Task: estimate the ML-r2SCAN result for SrSiTeO₆(001) [No. 1] (from the bulk band edges).
Answer: IP 4.71 eV

Q: What does ML-r²SCAN+rVV10 give for NiSi₂(111) [Fm-3m]/BeO₂H₂(001) [P2₁2₁2₁] (remark: this method failed a lab check)?
A: The ideal work of separation (W_sep) is 0.63 J m⁻².